non-crystalline Te-Ge-Ga (34 at.% Ge and 8 at.% Ga, balance Te) / ML-r2SCAN+rVV10 (remark: a learned potential made the glass) / density: 5.42 g/cm³
a-Ni-P-Co-Al (19 at.% P, 13 at.% Co and 10 at.% Al, balance Ni) / ML-r2SCAN (remark: a learned potential made the glass) / density: 7.54 g/cm³
non-crystalline Se-Sb-Ti (8 at.% Sb and 7 at.% Ti, balance Se) / ML-r2SCAN+rVV10 (remark: a learned potential made the glass) / density: 4.43 g/cm³
amorphous Ge18Te56S26 / ML-r2SCAN+rVV10 (remark: a learned potential made the glass) / density: 4.69 g/cm³
non-crystalline silicon calcium zirconium oxide (Ca/(Si+Ca+Zr) = 0.28, Zr/(Si+Ca+Zr) = 0.13) / ML-r2SCAN+rVV10 (remark: a learned potential made the glass) / density: 2.96 g/cm³
amorphous Si68Ti32 oxynitride with 49% N / ML-r2SCAN+rVV10 (remark: a learned potential made the glass) / density: 3.13 g/cm³
non-crystalline N-B-Ni (40 at.% B and 18 at.% Ni, balance N) / ML-r2SCAN (remark: a learned potential made the glass) / density: 3.76 g/cm³
amorphous Sb48Se28Te24 / ML-r2SCAN+rVV10 (remark: a learned potential made the glass) / density: 5.65 g/cm³
amorphous Zn46Si30W24 oxide / ML-r2SCAN+rVV10 (remark: a learned potential made the glass) / density: 4.78 g/cm³
non-crystalline SiBAlON (26 at.% Si, 10 at.% B, 1.1 at.% Al, 51.6 at.% O and 11.3 at.% N) / ML-r2SCAN+rVV10 (remark: a learned potential made the glass) / density: 2.24 g/cm³
non-crystalline Ca-Te (32 at.% Te, balance Ca) / ML-r2SCAN (remark: a learned potential made the glass) / density: 2.86 g/cm³
a-Zr-B-Nb (39 at.% B and 15 at.% Nb, balance Zr) / ML-r2SCAN (remark: a learned potential made the glass) / density: 6.37 g/cm³
non-crystalline Se-Ag-In (33 at.% Ag and 29 at.% In, balance Se) / ML-r2SCAN+rVV10 (remark: a learned potential made the glass) / density: 6.87 g/cm³
amorphous Sb42Ge8Se50 / ML-r2SCAN+rVV10 (remark: a learned potential made the glass) / density: 5.25 g/cm³
non-crystalline Ge-Te-Se (22 at.% Te and 8 at.% Se, balance Ge) / ML-r2SCAN+rVV10 (remark: a learned potential made the glass) / density: 5.30 g/cm³
amorphous Sr51Ti17Mg13W19 / ML-r2SCAN (remark: a learned potential made the glass) / density: 4.37 g/cm³